{"formula": "film of AuCu₃ on AlGaN₂(0001)", "xc": "ML-r²SCAN with HSE06 band edges", "remark": "this method failed a lab check", "electron Schottky barrier [eV]": 1.76}
{"formula": "film of LaRh₂ on β-Ga₂O₃(100)", "xc": "ML-r²SCAN with HSE06 band edges", "remark": "this method failed a lab check", "electron Schottky barrier [eV]": 0.19}
{"formula": "film of MnB on Ge(001)", "xc": "ML-r²SCAN with HSE06 band edges", "remark": "this method failed a lab check", "electron Schottky barrier [eV]": 0.55}
{"formula": "NbB on ZnO(10-10)", "xc": "ML-r²SCAN with HSE06 band edges", "remark": "this method failed a lab check", "electron Schottky barrier [eV]": 0.01}
{"formula": "VNi3 on Ge(110)", "xc": "ML-r²SCAN with HSE06 band edges", "remark": "this method failed a lab check", "electron Schottky barrier [eV]": 0.53}
{"formula": "film of La₃In on 4H-SiC(0001)", "xc": "ML-r²SCAN with HSE06 band edges", "remark": "this method failed a lab check", "electron Schottky barrier [eV]": 1.09}
{"formula": "film of RuB₂ on CdS(0001)", "xc": "ML-r²SCAN with HSE06 band edges", "remark": "this method failed a lab check", "electron Schottky barrier [eV]": 0.02}
{"formula": "Mg2Er on SiGe(001)", "xc": "ML-r²SCAN with HSE06 band edges", "remark": "this method failed a lab check; 4f levels left out", "electron Schottky barrier [eV]": 0.30}
{"formula": "film of YTe on BeTe(110)", "xc": "ML-r²SCAN with HSE06 band edges", "remark": "this method failed a lab check", "electron Schottky barrier [eV]": 1.57}
{"formula": "Yb3Ge5 on AlN(000-1)", "xc": "ML-r²SCAN with HSE06 band edges", "remark": "this method failed a lab check", "electron Schottky barrier [eV]": 3.21}
{"formula": "film of ErPt₂ on Si(110)", "xc": "ML-r²SCAN with HSE06 band edges", "remark": "this method failed a lab check; 4f levels left out", "electron Schottky barrier [eV]": 0.60}
{"formula": "film of Er₂Pt on Si(001), with As segregation", "xc": "ML-r²SCAN with HSE06 band edges", "remark": "this method failed a lab check; 4f levels left out", "electron Schottky barrier [eV]": 0.19}